Estimated by a model fitted to DFT

- SiC, N_C bound to a nearest-neighbour C vacancy in charge state +3, 3C: ML-predicted r2SCAN migration barrier 4.71 eV